Surrogate-model predictions

## tetragonal TiAl$_{3}$(112) grown on rhombohedral KPrO$_{2}$(10$\bar{1}$4)
ML-predicted r²SCAN+rVV10 results
remark: this method failed a lab check: work of separation
interface separation energy: 0.86 J/m^2